{"compound": "a-Ge67S5Se28", "method": "ML-DFT-r2SCAN", "remark": "a learned potential made the glass", "static dielectric constant": 22.0}
{"compound": "a-La0.56Si0.44OxNy (N/(N+O) = 0.25)", "method": "ML-DFT-r2SCAN", "remark": "a learned potential made the glass", "static dielectric constant": 18.2}
{"compound": "amorphous Si34H60Fe6 at 2.156 g/cm³", "method": "ML-DFT-r2SCAN", "remark": "a learned potential made the glass", "static dielectric constant": 10.1}
{"compound": "amorphous Zr58Hf23Ba19 oxynitride with 27% N", "method": "ML-DFT-r2SCAN", "remark": "a learned potential made the glass", "static dielectric constant": 21.8}
{"compound": "amorphous W53Al28Si19 oxynitride with 29% N", "method": "ML-DFT-r2SCAN", "remark": "a learned potential made the glass", "static dielectric constant": 10.6}
{"compound": "a-Hf0.46Zr0.24Ti0.22Al0.08O1.96", "method": "ML-DFT-r2SCAN", "remark": "a learned potential made the glass", "static dielectric constant": 21.1}
{"compound": "a-Si0.5Hf0.45Ta0.05O2.025", "method": "ML-DFT-r2SCAN", "remark": "a learned potential made the glass", "static dielectric constant": 8.9}
{"compound": "a-As15Ge16Se69", "method": "ML-DFT-r2SCAN", "remark": "a learned potential made the glass", "static dielectric constant": 8.7}
{"compound": "a-Ga0.4Mg0.25W0.18Y0.17OxNy (N/(N+O) = 0.18)", "method": "ML-DFT-r2SCAN", "remark": "a learned potential made the glass", "static dielectric constant": 13.8}
{"compound": "amorphous Sn45Hf31In18Ga6 oxide", "method": "ML-DFT-r2SCAN", "remark": "a learned potential made the glass", "static dielectric constant": 15.9}
{"compound": "a-Si0.89Hf0.11O2", "method": "ML-DFT-r2SCAN", "remark": "a learned potential made the glass", "static dielectric constant": 4.54}
{"compound": "amorphous Si0.61Al0.26Hf0.13Ox", "method": "ML-DFT-r2SCAN", "remark": "a learned potential made the glass", "static dielectric constant": 5.78}
{"compound": "a-Zn0.42Te0.4Si0.14Ga0.04O1.56", "method": "ML-DFT-r2SCAN", "remark": "a learned potential made the glass", "static dielectric constant": 13.3}
{"compound": "a-Ti0.48Hf0.41Al0.11O1.945", "method": "ML-DFT-r2SCAN", "remark": "a learned potential made the glass", "static dielectric constant": 21.9}
{"compound": "a-Hf33S46Sb5Si16", "method": "ML-DFT-r2SCAN", "remark": "a learned potential made the glass", "static dielectric constant": 17.4}
{"compound": "a-Ta0.73Hf0.27OxNy (N/(N+O) = 0.39)", "method": "ML-DFT-r2SCAN", "remark": "a learned potential made the glass", "static dielectric constant": 24.4}
{"compound": "a-W0.66Hf0.34O2.66", "method": "ML-DFT-r2SCAN", "remark": "a learned potential made the glass", "static dielectric constant": 11.1}
{"compound": "a-Si0.96B0.04O1.98", "method": "ML-DFT-r2SCAN", "remark": "a learned potential made the glass", "static dielectric constant": 3.73}
{"compound": "a-Si0.53Ge0.27Mg0.2O1.8", "method": "ML-DFT-r2SCAN", "remark": "a learned potential made the glass", "static dielectric constant": 5.67}
{"compound": "a-As37Ge33S23Se7", "method": "ML-DFT-r2SCAN", "remark": "a learned potential made the glass", "static dielectric constant": 15.5}
{"compound": "a-Hf0.46Si0.43Ca0.11O1.89", "method": "ML-DFT-r2SCAN", "remark": "a learned potential made the glass", "static dielectric constant": 10.3}
{"compound": "a-Hf0.5Al0.36Ti0.14O1.82", "method": "ML-DFT-r2SCAN", "remark": "a learned potential made the glass", "static dielectric constant": 16.4}
{"compound": "a-Ti0.56P0.44O2.22", "method": "ML-DFT-r2SCAN", "remark": "a learned potential made the glass", "static dielectric constant": 13.6}
{"compound": "a-Ge9S65Si3Te23", "method": "ML-DFT-r2SCAN", "remark": "a learned potential made the glass", "static dielectric constant": 10.3}